# Output of a DFT surrogate for materials that may not exist

compound; method; remark; conduction-band edge of In₀.₀₆₂₅Ga₀.₉₃₇₅As above that of Al₀.₄₃₇₅Ga₀.₅₆₂₅As [eV]
Al0.4375Ga0.5625As/In0.0625Ga0.9375As on GaAs0.625Sb0.375(110); ML-HSE06 + spin-orbit coupling; this method failed a lab check; -0.5